{"formula": "Sc3IrO7", "sg": "P21/m", "xc": "ML-HSE06", "electronic part of the relative permittivity (εel)": 5.6}
{"formula": "amorphous Si97Ni3 oxide", "xc": "ML-r2SCAN+rVV10", "remark": "a learned potential made the glass", "ρ [g cm⁻³]": 2.2}
{"formula": "orthorhombic Ba2RaSeO6", "sg": "Pbcn", "xc": "ML-r2SCAN", "remark": "without LO-TO splitting", "maximum zone-center phonon frequency (no LO-TO splitting) [1/cm]": 721}
{"formula": "orthorhombic Tm3Ru2OsBe3(110) surface", "sg": "Cmcm", "xc": "ML-r2SCAN", "surface energy [J/m2]": 1.6}
{"formula": "tetragonal Rb2GeCl5F", "sg": "I4mm", "xc": "ML-HSE06", "predicted band gap [eV]": 3.7}
{"formula": "monoclinic Cs3K5RbAg3Sb4", "sg": "Pm", "xc": "ML-r2SCAN+rVV10", "predicted band gap [eV]": 1.4}
{"formula": "amorphous Al77In23", "xc": "ML-r2SCAN+rVV10", "remark": "a learned potential made the glass", "formation energy per atom [eV/atom]": 0.0}
{"formula": "PtCoO2(11−20) (delafossite structure) covered by Pb(111)", "xc": "ML-r2SCAN+rVV10", "remark": "this method failed a lab check", "interfacial cleavage energy [J/m2]": 1.5}
{"formula": "tetragonal SrWO4", "sg": "P4/nbm", "case": "substitutional N impurity at the O site", "xc": "ML-HSE06", "remark": "further charges may be stable", "(0/-) level relative to the valence band maximum [eV]": 2.5}
{"formula": "orthorhombic K2Pd3", "sg": "Immm", "xc": "ML-r2SCAN", "unscreened plasma frequency ωp from the r²SCAN functional [eV]": 3.6}
{"formula": "tetragonal CoPt(001)/hexagonal AgInO2(10-10) interface", "xc": "ML-r2SCAN+rVV10", "remark": "this method failed a lab check", "work of separation (WoS) [J/m2]": 2.2}
{"formula": "tetragonal Mg12FeCo3N12", "sg": "P42/n", "case": "neutral Fe vacancy, Fe-rich", "xc": "ML-r2SCAN", "energy of formation [eV]": 4.4}
{"formula": "orthorhombic CuZnAl", "sg": "Imm2", "xc": "ML-r2SCAN", "predicted band gap [eV]": 0.0}
{"formula": "monoclinic Mn8H6CaO5", "sg": "P21/c", "xc": "ML-r2SCAN+rVV10", "effective mass of electrons [m0]": 1.3}
{"formula": "Hf64Sb8Se7S", "sg": "P4/mmm", "xc": "ML-r2SCAN", "ΔHf [eV/atom]": -0.4}
{"formula": "B20-type MnGe", "case": "neutral Mn vacancy, Mn-rich", "xc": "ML-r2SCAN", "energy of formation [eV]": 0.7}